Surrogate-model predictions

formula; symmetry; case; functional; remark; result
2H-S2W; -; Ba(W)-Hf(W) complex; surrogate HSE06; shallow levels aren't counted; transition level below conduction band (-1/-2) 0.71 eV
hexagonal La2O3; P-3m1; C on La's site next to Sb on La's site; ML-estimated HSE06; shallow levels aren't counted; transition level below conduction band (-5/-7) 0.52 eV
HfSiO4; I41/amd; Ge on Si's site next to interstitial F; estimated HSE06; shallow levels aren't counted; transition level below conduction band (+1/0) 6.47 eV
beta-N4Si3; P6_3/m; Ag(Si)-Ga(Si) complex; ML-HSE06; shallow levels aren't counted; transition level below conduction band (-2/-3) 3.12 eV
wurtzite GaN; P63mc; Al on Ga's site next to interstitial Ni; ML-predicted HSE06; shallow levels aren't counted; transition level below conduction band (+1/0) 1.37 eV
zincblende GeSi; -; As(Ge)-P(Si) complex, ordered arrangement of the alloy atoms; surrogate HSE06; shallow levels aren't counted; transition level below conduction band (+1/0) 0.49 eV
2H-MoS2; -; C(i)-Li(i) complex; ML-predicted HSE06; shallow levels aren't counted; transition level below conduction band (+1/0) 0.63 eV
monoclinic HfO2; P2_1/c; Br(O)-Nb(Hf) complex; ML-estimated HSE06; shallow levels aren't counted; transition level below conduction band (-1/-2) 0.35 eV
α-Al2O3; R-3c; Li(Al)-Mo(Al) complex; surrogate HSE06; shallow levels aren't counted; transition level below conduction band (+3/+2) 7.99 eV
rhombohedral LaAlO3; R-3c; Ga on Al's site next to a vacancy of O; ML-HSE06; shallow levels aren't counted; transition level below conduction band (+2/0) 1.91 eV
cuprite (Cu2O); -; Mg(Cu)-Si(Cu) complex; ML-predicted HSE06; shallow levels aren't counted; transition level below conduction band (+2/0) 1.01 eV
4H-CSi; -; Cu(i)-N(i) complex; surrogate HSE06; shallow levels aren't counted; transition level below conduction band (+1/0) 2.01 eV
zinc-blende InP; F-43m; Sn on In's site next to Te on P's site; ML-HSE06; shallow levels aren't counted; transition level below conduction band (+2/0) 0.03 eV
wurtzite OZn; P6_3mc; Cu(Zn)-P(O) complex; ML-predicted HSE06; shallow levels aren't counted; transition level below conduction band (+4/+3) 2.44 eV
monoclinic Ga2O3; -; Fe(Ga)-F(i) complex; estimated HSE06; shallow levels aren't counted; transition level below conduction band (+1/0) 3.51 eV
cubic GaP; -; Li(Ga)-Nb(Ga) complex; ML-predicted HSE06; shallow levels aren't counted; transition level below conduction band (0/-1) 1.01 eV